Task: estimate the ML-r2SCAN with hybrid band edges result for an a-Al0.7Ir0.3O1.2N0.3/Ge7Sn gate stack (remark: a learned potential made the glass; this method failed a lab check).
Answer: ΔEc (barrier for electrons) 2.30 eV

Task: estimate the ML-DFT (r2SCAN) result for the (10-12) facet of Ag2Fe2Os2N9 (P-3c1, No. 165).
Answer: γ_surf 0.72 J/m2

Q: What does ML-r2SCAN+rVV10 give for hexagonal SrAg5(0001) on a TiSi2(001) (Fddd) substrate, fit 2 (remark: this method failed a lab check)?
A: The interfacial work of separation is 1.99 J/m2.

Task: estimate the ML-r2SCAN+rVV10 result for NaYTeS (I4mm, No. 107).
Answer: formation energy -1.81 eV/atom

Task: estimate the ML-hybrid DFT (HSE06) result for Sb2Se (Pm).
Answer: estimated band gap 0.00 eV

Q: What does ML-DFT (r2SCAN) give for amorphous GeYAlON (17.9 at.% Ge, 15.1 at.% Y, 7.8 at.% Al, 37.3 at.% O and 21.9 at.% N) (remark: a learned potential made the glass)?
A: The ΔEf is -2.24 eV/atom.

Q: What does ML-r2SCAN+rVV10 give for Ta(110) deposited on Y2Si2O7(110) (thortveitite structure) (remark: this method failed a lab check)?
A: The interfacial work of separation is 1.49 J/m2.

Q: What does ML-DFT (r2SCAN) give for Au on SiGe(110)?
A: The interface energy is 0.48 J/m2.